# ML estimates for real and hypothetical materials

formula & symmetry & system & method & result \\
\hline
yttrium rhodium antimonide (Y$_{3}$Rh$_{2}$Sb$_{3}$) & #12 & (113) surface plane & ML-r2SCAN & NH$_{3}$ adsorption energy (r2SCAN) -1.11 eV \\
Sc-Cu-Au compound Sc$_{8}$Cu$_{2}$Au & #12 & (010) surface plane & ML-RPBE & energy of adsorption of OH (GGA-RPBE) -2.57 eV \\
strontium manganese rhodium germanide (Sr$_{2}$MnRh$_{4}$Ge$_{3}$) & #115 & (211) surface plane & ML-r2SCAN & NH$_{3}$ adsorption energy (r2SCAN) -1.01 eV \\
rubidium barium thallium sulfide (Rb$_{3}$Ba$_{2}$Tl$_{5}$S$_{25}$) & #8 & (010) surface plane & ML-RPBE & ΔE_H (RPBE) 0.39 eV \\
samarium yttrium aluminum silicide (Sm$_{3}$Y$_{3}$Al$_{7}$Si$_{7}$) & #115 & (115) surface plane & an ML model of the study of adsorption in HSE06 (starting from r2SCAN's structures) & energy of nitrogen adsorption with the Heyd–Scuseria–Ernzerhof (HSE06) functional -1.12 eV \\
gadolinium telluride (Gd$_{2}$Te$_{3}$) & #70 & (010) surface plane & an ML model of the study of adsorption in HSE06 (starting from r2SCAN's structures) & energy of oxygen adsorption with the Heyd–Scuseria–Ernzerhof (HSE06) functional 0.47 eV \\
Mg$_{5}$Pt$_{4}$S$_{30}$Ta$_{15}$Zr$_{6}$(100) surface & #19 & - & ML-BEEF-vdW, on RPBE's structures & E$_{ads}$(H) from BEEF-vdW -0.55 eV \\
(111)-oriented AuTi$_3$N surface & Cmcm & - & ML-RPBE & energy of adsorption of OH (GGA-RPBE) -2.01 eV \\